Estimated by a model fitted to DFT

- I-43d Sc4C3(110) on F-43m BN(110): ML-estimated r2SCAN+rVV10 W_sep 2.1 J m⁻²
- P6/mmm AlB2(10-11)/P63/mmc Li3P(10-10) stack: ML-estimated r2SCAN+rVV10 (remark: this method failed a lab check: work of separation) W_sep 0.8 J m⁻²
- Im-3m Mo(100) on I-42d CuInS2(110): ML-estimated r2SCAN+rVV10 (remark: this method failed a lab check: work of separation) W_sep 2.8 J m⁻²
- P6422 TaSi2(10-10) on P63/mmc V2AlC(0001): ML-estimated r2SCAN+rVV10 W_sep 4.5 J m⁻²
- Ca(001) coating on C40-structured TaSi2(0001): ML-estimated r2SCAN+rVV10 (remark: this method has passed no lab check, and failed one on pairs that react) W_sep 2 J m⁻²
- P6/mmm NbAu2(10-11)/P4/mmm NbIr(100) stack: ML-estimated r2SCAN+rVV10 W_sep 4 J m⁻²
- Fm-3m ScB12(110)/Fd-3m ZrMo2(110) stack: ML-estimated r2SCAN+rVV10 W_sep 6 J m⁻²
- R-3m NaLuS2(10-14)/P-4m2 InGaP2(112) [zincblende (110)] stack: ML-estimated r2SCAN+rVV10 W_sep 0.6 J m⁻²